Machine-learning estimates, not calculations

According to ML-estimated r2SCAN+rVV10, I-43d Y2C3(110) on Cmc21 BaZnF4(010) (remark: this method failed a lab check: work of separation) has a work of separation of 1.3 J/m².

According to ML-estimated r2SCAN+rVV10, CuAu3(111) grown on hexagonal C(0001) has a work of separation of 0.5 J/m².

According to ML-estimated r2SCAN+rVV10, TaSb2(001) grown on SrSb2O6(11-20) (remark: this method failed a lab check: work of separation) has a work of separation of 3.5 J/m².

According to ML-estimated r2SCAN+rVV10, ZnF2(101) grown on LiI(110) has a work of separation of 0.7 J/m².

At the ML-estimated r2SCAN+rVV10 level, TiSi(110) grown on MgCu2(100) shows a work of separation of 2.6 J/m².

At the ML-estimated r2SCAN+rVV10 level, I4/mmm Ca4Bi2O(001) on P42/mnm NiF2(100) shows a work of separation of 1 J/m².

At the ML-estimated r2SCAN+rVV10 level, Tl(0001)/AlN(10−10) (remark: this method failed its lab check) shows a work of separation of 0.9 J/m².

According to ML-estimated r2SCAN+rVV10, Ta2Te3(20-1) grown on cubic C(110) (remark: this method failed a lab check: work of separation) has a work of separation of 0.4 J/m².

According to ML-estimated r2SCAN+rVV10, Ag3Sn(001) grown on Ti3Ge(110) has a work of separation of 2.3 J/m².

According to ML-estimated r2SCAN+rVV10, ZrSiSe(001) grown on rhombohedral InSe(0001) (remark: this method failed a lab check: work of separation) has a work of separation of 0.3 J/m².

According to ML-estimated r2SCAN+rVV10, Ta(110) grown on In(001) has a work of separation of 2.7 J/m².

According to ML-estimated r2SCAN+rVV10, TlI(111) grown on PbS(100) has a work of separation of 0.4 J/m².

According to ML-estimated r2SCAN+rVV10, TaO2(100) grown on Ir(110) has a work of separation of 2.6 J/m².

At the ML-estimated r2SCAN+rVV10 level, ThGe(100) grown on rhombohedral Ga2O3(10-11) (remark: this method failed a lab check: work of separation) shows a work of separation of 2.4 J/m².

At the ML-estimated r2SCAN+rVV10 level, Co2MnAl(110) grown on Cr5B3(001) shows a work of separation of 5.2 J/m².

At the ML-estimated r2SCAN+rVV10 level, R-3c Ti2O3(0001) on I4/mmm Bi2O2Se(103) (remark: this method failed a lab check: work of separation) shows a work of separation of 2.2 J/m².